Estimated by a model fitted to DFT

[ML-hybrid DFT (HSE06)] baddeleyite (zirconia), Ba–Li complex (Ba(Zr)–Li(Zr)): binding energy (positive if they attract) (between neutral defects) = 2.1 eV
[estimated hybrid DFT (HSE06)] monoclinic IGZO (P2/m, No. 10), Ba–H complex (Ba(Zn)–H(i)), chemically ordered alloy: binding energy (positive if they attract) (Ba_Zn(+1) + H_i(+1) → Ba_Zn–H_i(+2)) = 0.04 eV
[ML-estimated hybrid DFT (HSE06)] orthorhombic hafnium oxide (Pca2_1, No. 29), Be–C complex (Be(Hf)–C(i)) (remark: shallow levels aren't counted): transition level above valence band (+4/+2) = 0.61 eV
[ML-predicted hybrid DFT (HSE06)] α-quartz silica (P3_221, No. 154), Zn–vacancy complex (Zn(Si)–V(Si)) (remark: shallow levels aren't counted): transition level above valence band (0/-1) = 2.27 eV
[ML-estimated hybrid DFT (HSE06)] rutile SnO2 (P42/mnm), Ca on Sn's site next to K on Sn's site: binding energy (positive if they attract) (Ca_Sn(-2) + K_Sn(-1) → Ca_Sn–K_Sn(-3)) = 0.6 eV
[estimated hybrid DFT (HSE06)] wurtzite aluminum nitride, vacancy–Ni complex (V(Al)–Ni(i)) (remark: shallow levels aren't counted): transition level above valence band (+2/+1) = 0.5 eV
[surrogate hybrid DFT (HSE06)] hexagonal lanthanum oxide (P-3m1, No. 164), Se–N complex (Se(O)–N(i)) (remark: shallow levels aren't counted): transition level above valence band (+4/+3) = 1.35 eV
[surrogate hybrid DFT (HSE06)] wurtzite BeO (P63mc), Si on O's site next to a vacancy of Be: binding energy (positive if they attract) (Si_O(+4) + v_Be(0) → Si_O–v_Be(+4)) = 6.59 eV
[estimated hybrid DFT (HSE06)] bixbyite In2O3 (Ia-3), W on In's site next to W on In's site: binding energy (positive if they attract) (W_In(+3) + W_In(+3) + 2 e⁻ → W_In–W_In(+4)) = -0.97 eV
[estimated hybrid DFT (HSE06)] zincblende aluminum arsenide, Ti–Li complex (Ti(Al)–Li(i)): binding energy (positive if they attract) (Ti_Al(-1) + Li_i(+1) → Ti_Al–Li_i(0)) = 0.67 eV
[ML-DFT (r2SCAN)] TiO2 (I41/amd), Fe migration by the interstitial mechanism, anatase, charge +2: migration barrier = 0.8 eV
[ML-predicted hybrid DFT (HSE06)] β-Si3N4 (P63/m), Re on Si's site next to interstitial Cr (remark: shallow levels aren't counted): transition level above valence band (-1/-2) = 5.06 eV
[estimated hybrid DFT (HSE06)] bixbyite scandium oxide, Cr–H complex (Cr(i)–H(i)): binding energy (positive if they attract) (between neutral defects) = 2.97 eV
[ML-predicted hybrid DFT (HSE06)] alpha-SnO (P4/nmm), Be on Sn's site next to Ge on Sn's site: binding energy (positive if they attract) (Be_Sn(-1) + Ge_Sn(0) → Be_Sn–Ge_Sn(-1)) = 0.01 eV
[surrogate hybrid DFT (HSE06)] zincblende Si0.5Ge0.5 (F-43m, No. 216), S–Sn complex (S(Si)–Sn(Si)), chemically ordered alloy: binding energy (positive if they attract) (Fermi level at the valence band's top) = 0.05 eV
[ML-estimated hybrid DFT (HSE06)] wurtzite gallium nitride, Cu–Mn complex (Cu(Ga)–Mn(i)): binding energy (positive if they attract) (between neutral defects) = 4.45 eV